{"formula": "orthorhombic Ba2PbF6", "sg": "Cmce", "xc": "ML-HSE", "predicted E_g [eV]": 6.22}
{"formula": "tetragonal Li3Mn6MoBr10Cl14", "sg": "P4mm", "xc": "ML-HSE", "predicted E_g [eV]": 0.64}
{"formula": "MgHg2O2", "sg": "R-3m", "xc": "ML-HSE", "predicted E_g [eV]": 1.31}
{"formula": "cubic Li6NH3", "sg": "Fm-3m", "xc": "ML-HSE", "predicted E_g [eV]": 2.98}